Surrogate-model predictions

* orthorhombic Si₂CN₄ (100)/cubic BaSe (100): ML-estimated r2SCAN+rVV10 work of separation 0.83 J/m²
* monoclinic Cu₆Sn₅ (100)/cubic LaBi (100): ML-estimated r2SCAN+rVV10 work of separation 1.17 J/m²
* Fd-3m Ti2C(111) on Pnma MoGe2(001): ML-estimated r2SCAN+rVV10 work of separation 4.25 J/m²
* rhombohedral RbTbSe₂ (101̄1)/orthorhombic FeP₂ (010): ML-estimated r2SCAN+rVV10 work of separation 0.35 J/m²
* cubic Ag (100)/cubic Ac (111): ML-estimated r2SCAN+rVV10 work of separation 2.01 J/m²
* tetragonal Ta₂B (001)/orthorhombic V₂B₃ (010): ML-estimated r2SCAN+rVV10 work of separation 6.22 J/m²
* tetragonal RuO₂ (100)/orthorhombic Fe₃C (010): ML-estimated r2SCAN+rVV10 work of separation 4.62 J/m²
* hexagonal Pt₂B (101̄0)/cubic LaPd₃ (110): ML-estimated r2SCAN+rVV10 work of separation 3.2 J/m²
* cubic TbMg (110)/tetragonal Nb₄O₅ (100): ML-estimated r2SCAN+rVV10 work of separation 2.94 J/m²
* cubic Th₃Sb₄ (110)/cubic RuSi (110): ML-estimated r2SCAN+rVV10 work of separation 2.56 J/m²
* cubic NiAl (110)/tetragonal AlInAs₂ (112) [zincblende (110)]: ML-estimated r2SCAN+rVV10 (remark: this method failed a lab check: work of separation) work of separation 1.55 J/m²
* tetragonal Ti₄O₅ (101)/cubic Pb (100): ML-estimated r2SCAN+rVV10 work of separation 1.77 J/m²
* cubic PdAs₂ (110)/cubic ZrCoBi (110): ML-estimated r2SCAN+rVV10 (remark: this method failed a lab check: work of separation) work of separation 2.41 J/m²
* B-ended MoB₂ (0001) (rhombohedral MoB₂ structure) covered by Pt (001): ML-estimated r2SCAN+rVV10 (remark: this method has passed no lab check, and failed one on pairs that react) work of separation 4.61 J/m²
* cubic NbRh₃ (100)/orthorhombic ScSi (001): ML-estimated r2SCAN+rVV10 work of separation 4.36 J/m²
* hexagonal Re (0001)/rhombohedral NaBiO₃ (0001): ML-estimated r2SCAN+rVV10 (remark: this method failed a lab check: work of separation) work of separation 4.58 J/m²
* cubic Pt (111)/cubic Nb (100): ML-estimated r2SCAN+rVV10 work of separation 5.42 J/m²
* trigonal Ge₂Sb₂Te₅ (0001)/HfO₂ (010) [Pbca]: ML-estimated r2SCAN+rVV10 work of separation 0.4 J/m²
* orthorhombic ScGe₂ (021)/tetragonal BaTiO₃ (110): ML-estimated r2SCAN+rVV10 (remark: this method failed a lab check: work of separation) work of separation 1.21 J/m²
* cubic LaS (100)/cubic Ir (111): ML-estimated r2SCAN+rVV10 work of separation 2.89 J/m²
* Cmcm V2B3(010) on P6/mmm YGa2(10-11): ML-estimated r2SCAN+rVV10 work of separation 3.14 J/m²
* hexagonal WS₂ (0001)/tetragonal LaSF (001): ML-estimated r2SCAN+rVV10 work of separation 0.29 J/m²
* PtSi (011) (MnP structure) covered by Al₃Sc (111): ML-estimated r2SCAN+rVV10 (remark: this method has passed no lab check, and failed one on pairs that react) work of separation 2.53 J/m²
* monoclinic GdTaO₄ (010)/tetragonal SrZnF₄ (112): ML-estimated r2SCAN+rVV10 work of separation 1.48 J/m²
* monoclinic Cu₂SiS₃ (010)/tetragonal KrF₂ (112): ML-estimated r2SCAN+rVV10 work of separation 2.2 J/m²
* orthorhombic Cu₃Sn (001)/orthorhombic AlInN₂ (110) [wurtzite (10-10)]: ML-estimated r2SCAN+rVV10 (remark: this method failed a lab check: work of separation) work of separation 1.66 J/m²
* trigonal Ag₂F (101̄0)/cubic BaSe (100): ML-estimated r2SCAN+rVV10 (remark: this method failed a lab check: work of separation) work of separation 1.09 J/m²
* tetragonal NbP (103)/cubic NaCl (100): ML-estimated r2SCAN+rVV10 (remark: this method failed a lab check: work of separation) work of separation 0.32 J/m²
* P4/nmm NdOCl(001) on Pnnm Bi2O2S(110): ML-estimated r2SCAN+rVV10 work of separation 0.34 J/m²
* cubic RbCl (110)/trigonal Pr₂O₂Se (011̄1): ML-estimated r2SCAN+rVV10 work of separation 0.36 J/m²
* tetragonal Zr₂Si (001)/orthorhombic MoGe₂ (001): ML-estimated r2SCAN+rVV10 work of separation 3.98 J/m²
* P-6m2 NbN(10-10) on Pm-3m TiIr3(110): ML-estimated r2SCAN+rVV10 work of separation 3.06 J/m²